Estimates for ideal, clean interfaces

Formula	Theory	Remark	Work of separation [J/m²]
defect chalcopyrite ZnIn2Se4(100)/spinel ZnCr2O4(100) interface	ML-estimated r²SCAN+rVV10	-	1.32
β-Mo2N(100)/cubic LaZn(110) interface	ML-estimated r²SCAN+rVV10	-	2.57
Ta2O5(110)–Ca(001) interface	ML-estimated r²SCAN+rVV10	this method failed a lab check: a work of adhesion's change between two substrates	1.84
Ca-terminated CaZrO3(010)–Zn(0001) interface	ML-estimated r²SCAN+rVV10	this method failed a lab check: a work of adhesion's change between two substrates	0.85
tetragonal MnIr(110)/hexagonal NbN(10-12) interface	ML-estimated r²SCAN+rVV10	-	4.18
hexagonal Ru7B3(10-10)/tetragonal WSi2(001) interface	ML-estimated r²SCAN+rVV10	-	4.64
P42/nmc HfO2(001) on P63/mmc WS2(0001)	ML-estimated r²SCAN+rVV10	-	0.35
Pmmn Cu3Al(001) on P63/mmc Ti2GaN(0001)	ML-estimated r²SCAN+rVV10	-	4.27
Fm-3m Co2FeSi(110) on I4/mmm NbPd3(112)	ML-estimated r²SCAN+rVV10	-	3.97
hexagonal Mg(10-11)/double perovskite Ca3WO6(10-1) interface	ML-estimated r²SCAN+rVV10	this method failed a lab check: work of separation	1.35
P6/mmm MgB2(10-11) on Fm-3m SrS(100)	ML-estimated r²SCAN+rVV10	this method failed a lab check: work of separation	0.68
hexagonal Sr(10-11)/cubic Ir(100) interface	ML-estimated r²SCAN+rVV10	-	3.21
hexagonal Zr(0001)/cubic RbGeI3(100) interface	ML-estimated r²SCAN+rVV10	this method failed a lab check: work of separation	1.61
monoclinic NbTe2(20-1)/cubic LaRu2(100) interface	ML-estimated r²SCAN+rVV10	-	1.67
Pm-3m VIr3(100) on C2/c Y2MoO6(100)	ML-estimated r²SCAN+rVV10	this method failed a lab check: work of separation	2.77
tetragonal Sm2O2Te(101)/rhombohedral BaTiF6(10-10) interface	ML-estimated r²SCAN+rVV10	-	0.64
Pnma PtGe(011) on Imm2 Cu2SnTe3(121)	ML-estimated r²SCAN+rVV10	-	0.93
cubic CoAl(110)/rhombohedral InGaZnO4(11-20) interface	ML-estimated r²SCAN+rVV10	this method failed a lab check: work of separation	2.25
antiperovskite Ti3InN(110)/hexagonal TaSi2(10-10) interface	ML-estimated r²SCAN+rVV10	-	4.37
Fm-3m TiN(100) on P63/mmc Zr2InN(0001)	ML-estimated r²SCAN+rVV10	-	2.96
monoclinic Ni3Sn4(001)/CsCl-type ThTe(100) interface	ML-estimated r²SCAN+rVV10	-	3.19
P63/mmc Os(0001) on Pnma Co2Si(001)	ML-estimated r²SCAN+rVV10	-	4.94
P213 RhSi(100) on P4/mcc NbTe4(100)	ML-estimated r²SCAN+rVV10	-	0.99
Fm-3m ThGe(100) on P6/mmm TaB2(10-12)	ML-estimated r²SCAN+rVV10	-	3.18